Output of a DFT surrogate (not calculations)

[ML-r²SCAN+rVV10 with HSE06 band edges] Cr(100)–1L SnSe interface (remark: this method failed a lab check): n-type barrier height = 0.64 eV
[ML-r²SCAN] Y3Cr4Cu3SiS10 (I4/mmm): modulus of rigidity (G) = 43.7 GPa
[ML-r²SCAN+rVV10] F3SV (P2_1/c), (0 1 0)-oriented surface, from the bulk band edges: ionization potential (IP) = 7.00 eV
[ML-HSE06 with spin-orbit coupling where it matters, over all directions] Sr3ZnO4 (Pmn21): effective mass of electrons = 0.42 mₑ
[ML-r²SCAN] B3La2N10Se4Y (P-1), single Y ↔ La site swap, charge: 0: ΔE for site exchange of a nearby atom pair = 0.22 eV
[ML-r²SCAN with HSE06 band edges] orthorhombic Ge3Ru2, Pt replacing Ge, under the most favorable growth conditions for the defect (remark: further charges may be stable): formation energy with the Fermi level at midgap = 1.63 eV
[ML-r²SCAN] Ni2Se3Sn (P2_1), (0 0 1)-oriented surface: workfunction = 4.94 eV
[ML-HSE06] GeO8TiZr2 (Ccce): ε_inf = 4.76
[ML-r²SCAN+U] F6KMoSr (P-31c): modulus of rigidity (G) = 11.6 GPa
[ML-r²SCAN+rVV10] monolayer BiOCl on Ru(11-20): work of separation without relaxation = 0.87 J/m2
[ML-r²SCAN] amorphous Cu74N17W5Si4 (remark: a learned potential made the glass; the modulus is about 15% above a fully relaxed glass's): E-modulus = 82 GPa
[ML-HSE06+D3] MgS8Sb6Te2 (P-1): predicted band gap Eg = 1.27 eV
[an ML model of a dielectric-dependent hybrid + spin-orbit coupling] β-(Al0.75In0.25)2O3/β-Ga2O3 interface, coherently strained to (−201)-oriented β-Al0.25Ga1.75O3 (remark: this method failed a lab check): CBO (β-Ga2O3 relative to β-Al1.5In0.5O3) = -0.98 eV
[ML-r²SCAN+U] SrMn(SeO4)2 (R-3): heat of formation = -1.54 eV atom⁻¹
[ML-r²SCAN] Ag2AsKO4 (I-42m): effective mass of electrons = 0.34 mₑ
[ML-r²SCAN with HSE06 band edges] Mo/diamond(111) Schottky junction (remark: this method failed a lab check): n-type barrier height = 4.26 eV